Compound	Symmetry	System	Method	Remark	Result
trigonal intermetallic Nb$_{10}$In$_{27}$Ga$_{18}$Bi$_{5}$	P312	-	ML-DFT (r2SCAN)	-	estimated bandgap energy 0.00 eV
trigonal copper lead gallium oxide (Cu$_{2}$PbGaO$_{4}$)	P$\bar{3}$m1	$\mathrm{Pb_{Cu}}$	ML-r²SCAN with HSE06 band edges	further charges may be stable	donor level (+/0) above E$_{v}$ 1.30 eV
glassy Sn$_{0.87}$Al$_{0.13}$O$_{1.935}$	-	-	ML-r²SCAN+rVV10	a learned potential made the glass	Young's modulus E 134 GPa
trigonal K$_{4}$(SeS)(CO$_{3}$)	P3m1	-	ML-hybrid DFT (HSE06)	-	estimated bandgap energy 3.03 eV